Estimated by a model fitted to DFT

We ran ML-predicted HSE06 on a nearest-neighbor pair of a F_i interstitial and strontium replacing a hafnium atom in Hf0.5Zr0.5O2 in hafnia's polar orthorhombic form, with Hf and Zr in alternate (001) planes and found that its binding energy (positive if they attract) (Sr_Hf(+1) + F_i(0) → Sr_Hf–F_i(+1)) is 1.41 eV.
We ran ML-predicted HSE06 on Au occupying one Si site paired with an interstitial Si atom at nearest-neighbour distance in 4H-SiC (remark: shallow levels aren't counted) and found that its energy of the +1/0 transition above the valence band top is 0.99 eV.
When substitutional Y on the In sublattice paired with an extra, interstitial K atom in In0.5Ga0.5As, with In and Ga in alternate (001) planes (the real alloy is mostly random) is calculated with ML-HSE06, the energy gain upon Y_In(0) + K_i(+1) → Y_In–K_i(+1) is 0.06 eV.
When N migration by the interstitial mechanism in HfO2 (Pca21) (polar orthorhombic, charge +3) is calculated with ML-estimated r2SCAN, the activation energy for migration is 0.9 eV.
When tantalum replacing a gallium atom beside an indium atom occupying a gallium site in wurtzite GaN (P63mc) is calculated with estimated HSE06 (remark: shallow levels aren't counted), the transition level above valence band (+2/+1) is 2.5 eV.
When the 1NN complex of the Mg-on-In substitution with As at a site normally held by In in zinc-blende InP is calculated with estimated HSE06 (remark: shallow levels aren't counted), the ε(+1/0) referenced to the valence band edge is 0.87 eV.
When a complex of the Pt-on-Si substitution and Ni at an interstitial site at nearest-neighbour separation in silicon is calculated with ML-predicted HSE06 (remark: shallow levels aren't counted), the transition level above valence band (0/-1) is 0.82 eV.
We ran surrogate HSE06 on a single Be atom replacing C as a nearest neighbour of an interstitial Co atom in C (Fd-3m) and found that its charge-conserving binding energy for Be_C(-2) + Co_i(+1) → Be_C–Co_i(-1) is 3.57 eV.
When Hf on In's site next to interstitial vanadium (V, which isn't a vacancy) in InGaZnO4 (P2/m) (an ordered alloy) is calculated with estimated HSE (remark: shallow levels aren't counted), the (+3/+2) defect level above the top of the valence band is 2.11 eV.
We ran ML-estimated HSE06 on Ga at a site normally held by Y as a nearest neighbour of an interstitial Cu atom in bixbyite Y2O3 and found that its binding energy of the neutral pair is 1.02 eV.
We ran surrogate r2SCAN on Co atom at an interstitial site [+2] in Y3Al5O12 (garnet) and found that its kinetic barrier to long-range diffusion is 0.6 eV.
When a single Cu interstitial directly beside one Ge atom in place of a host Si atom in low quartz (SiO2) is calculated with ML-predicted HSE06 (remark: shallow levels aren't counted), the transition level above valence band (+1/-1) is 5.02 eV.
When Ti substituting for Si paired with Y at a Si site in zircon-type ZrSiO4 is calculated with ML-HSE06, the binding energy of the 0 complex is 0.21 eV.
When the first-neighbour pair formed by Cd substituting for Ca and one O atom in place of a host F atom in alpha-CaF2 is calculated with ML-HSE06, the fixed-charge binding energy for Cd_Ca(+1) + O_F(+1) → Cd_Ca–O_F(+2) is 0.32 eV.
When one Ti atom in place of a host B atom next to the Y_B substitutional defect in zinc-blende BAs is calculated with ML-HSE06, the fixed-charge binding energy (q = +1) is 0.18 eV.
When a complex of a Ta atom occupying a Si site and Ti in place of one Si atom in β-Si3N4 is calculated with ML-HSE06, the binding energy (positive if they attract) (Ta_Si(-1) + Ti_Si(-1) → Ta_Si–Ti_Si(-2)) is 0.34 eV.
When a complex of substitutional As on the Ga sublattice and W replacing a Ga atom in zinc-blende GaSb is calculated with surrogate HSE06 (remark: shallow levels aren't counted), the +1/0 ionization level above the VBM is 0.53 eV.
We ran estimated HSE06 on the Si_Al-Na_i pair in θ-Al2O3 and found that its Fermi-level-dependent binding energy at mid-gap is -0.45 eV.
When a complex of Ga on the Ti site and Si on the O site in rutile TiO2 (P42/mnm) is calculated with estimated HSE06, the energy gain upon Ga_Ti(-1) + Si_O(-1) → Ga_Ti–Si_O(-2) is 0.37 eV.
When a nearest-neighbor pair of a missing Ga atom and Ca in place of one Ga atom in zinc-blende GaAs is calculated with ML-HSE06 (remark: shallow levels aren't counted), the -2/-3 thermodynamic level (from VBM) is 0.87 eV.
When Cl on O's site next to S on O's site in rutile SnO2 is calculated with ML-predicted HSE06, the energy gain upon Cl_O(+1) + S_O(+2) → Cl_O–S_O(+3) is -0.21 eV.
When the N-on-O substitution adjacent to P substituting for O in tetragonal SrTiO3 (I4/mcm) is calculated with ML-estimated HSE06 (remark: shallow levels aren't counted), the location of ε(+6/+4) above the valence band edge is 1.42 eV.
When W interstitial carrying total charge 0 in ZnTe (F-43m) (zinc-blende) is calculated with surrogate r2SCAN, the migration barrier is 1.07 eV.
When Ga_Ta with a neighbouring V_Ta in Ta (Im-3m) (bcc) is calculated with ML-r2SCAN, the activation energy for migration is 0.95 eV.